formula & symmetry & theory & ħω_p [eV] \\
\hline
Ti$_3$Al$_3$Ge$_3$RuPt$_6$ & P-6m2 & ML-r2SCAN & 2.65 \\